Machine-learning estimates, not calculations

HfTe3(001) on MnPd(001)
functional: ML-estimated r2SCAN+rVV10
work of separation W_sep: 2.08 J m⁻²

LaGa2(10-11) on MoP(10-10)
functional: ML-estimated r2SCAN+rVV10
work of separation W_sep: 2.21 J m⁻²

cubic GeTe(100) on AlN(10-10)
functional: ML-estimated r2SCAN+rVV10
work of separation W_sep: 1.15 J m⁻²

Cmcm TlI(010) on P63/mmc MoTe2(0001)
functional: ML-estimated r2SCAN+rVV10
work of separation W_sep: 0.29 J m⁻²

P4/mmm TiAl(001) on Pnma PtSi(011)
functional: ML-estimated r2SCAN+rVV10
work of separation W_sep: 3.83 J m⁻²

CuPd(110)/BN(0001) (layered boron nitride structure)
functional: ML-estimated r2SCAN+rVV10
remark: this method failed its lab check
work of separation W_sep: 0.53 J m⁻²

Pmmn Ag3Sn(001) on P63/mmc NbSe2(0001)
functional: ML-estimated r2SCAN+rVV10
work of separation W_sep: 0.87 J m⁻²

cubic C(110) on Na3OCl(110)
functional: ML-estimated r2SCAN+rVV10
work of separation W_sep: 0.63 J m⁻²

Pm(0001) on VNi3(112)
functional: ML-estimated r2SCAN+rVV10
work of separation W_sep: 3.52 J m⁻²

Pd(111)/Y2SiO5(−111) (X2 oxyorthosilicate structure)
functional: ML-estimated r2SCAN+rVV10
remark: this method failed a lab check: a work of adhesion's change between two substrates
work of separation W_sep: 1.2 J m⁻²

Sn(110) on TaSb2(10-1)
functional: ML-estimated r2SCAN+rVV10
work of separation W_sep: 1.05 J m⁻²

Pm-3m CuAu3(111) on P4/nmm ThOTe(001)
functional: ML-estimated r2SCAN+rVV10
remark: this method failed a lab check: work of separation
work of separation W_sep: 0.78 J m⁻²